ML estimates:

Q: What does ML-r2SCAN+rVV10 shifted to the HSE06 gap give for the barium uranium oxide BaUO$_4$ (P$\bar{1}$)?
A: The photon energy hν at the 10 per micron onset of direct absorption is 4.63 eV.